Surrogate-model predictions

crystal	symmetry	system	method	binding energy of the complex (P(Ge)[+] + Cuᵢ[+] + 2 e⁻ -> (P(Ge)–Cuᵢ)[0], positive means attraction) [eV]
diamond-cubic Ge	Fd-3m	Cu-P pair (Cuᵢ–P(Ge))	ML-predicted DFT-HSE06	0.12